Predictions of a model fitted to DFT for materials that may not exist:

- InTb3N4 in Cm, nitrogen-on-terbium antisite (NTb): ML-r²SCAN with HSE06 band edges (remark: further charges may be stable; 4f levels left out) transition level above valence band (+1/0) 1.04 eV
- Sr<sub>4</sub>MnO<sub>5</sub>(001) slab in No. 87: ML-r²SCAN+U ionization potential 3.06 eV